Approximate values from a learned model (not calculations)

## Y2SeO6 (space group I4_1/acd), native selenium interstitial (Se_i)
ML-r²SCAN with HSE06 band edges results
remark: further charges may be stable
(0/-) CTL above the VBM: 3.3 eV

## bilayer SiSb2S4
ML-r²SCAN+rVV10 results
remark: this method failed a lab check
work of separation W_sep: 0.28 J/m²

## O4N (space group P-3m1)
ML-r2SCAN results
E_form: -0.1 eV/atom

## Ba2CaWO6 (space group Fm-3m)
ML-r2SCAN results
m_e*: 0.9 m_e

## SiGe(110)/CdTe(110) heterojunction
ML-r²SCAN+rVV10 with HSE06 band edges results
valence band offset ΔE_v (positive if lower in CdTe): 1.0 eV

## HfNb2Au6 (space group R-3m), (01-15) surface
an ML model of the study of adsorption in HSE06+D4 (starting from r²SCAN's structures) results
HSE06-D4 E_ad of H: -0.7 eV

## bilayer BiCl3
ML-r²SCAN+rVV10 results
remark: this method failed a lab check
work of separation W_sep: 0.19 J/m²

## Ni2Si(001)/rhombohedral Al2O3(01-12) stack
ML-r²SCAN+rVV10 results
remark: this method failed a lab check
W_sep: 1.5 J/m²